Neural-network predictions for materials that may not exist (not calculations):

CaY5Al4Ga3 in I4/m | ML-r²SCAN | ω_p: 2.42 eV
La5Tl3Co6Ni9Au6 in R-3m | ML-r²SCAN | ω_p: 2.31 eV
La3Pt3Ga in C2/m | ML-r²SCAN | ω_p: 2.73 eV
LaNiPb3 in Cmmm | ML-r²SCAN | ω_p: 3.38 eV
ScZnAl4 in Cmcm | ML-r²SCAN | ω_p: 4.64 eV
CuAu3Ni12 in Fdd2 | ML-r²SCAN | ω_p: 5.01 eV
Am8MgCd7Ag8S24 in C2/m | ML-r2SCAN+rVV10 | ω_p: 0.70 eV
heazlewoodite (nickel subsulphide) | ML-r²SCAN | ω_p: 3.18 eV
Ba8AlAg3Pd13Au5 in R-3m | ML-r²SCAN | ω_p: 2.45 eV
BaSn4Pd8Rh2 in P-1 | ML-r²SCAN | ω_p: 3.05 eV
Sc11Mg9Pd4 in Cmmm | ML-r²SCAN | ω_p: 2.44 eV
SrCaHfZn4Ga3 in R3m | ML-r²SCAN | ω_p: 3.57 eV